monolayer PtS₂ supported on NbN (100)
functional: ML-r²SCAN+rVV10 with HSE06 band edges
remark: this method failed a lab check
Φ_Bn: 0.89 eV

amorphous Zr63La37 oxide
functional: ML-r²SCAN with HSE06's shift
remark: a learned potential made the glass; this method failed a lab check
predicted band gap energy by the Tauc method: 5.20 eV

Ag1 Sb5 Si1 (P4/mmm, No. 123)
functional: ML-r²SCAN
unscreened plasma frequency: 6.39 eV

cesium sodium silver fluoride Cs₂NaAg₃F₁₂ (R3̄, No. 148), neutral Ag vacancy defect, silver-rich environment
functional: ML-r²SCAN
formation energy: 5.85 eV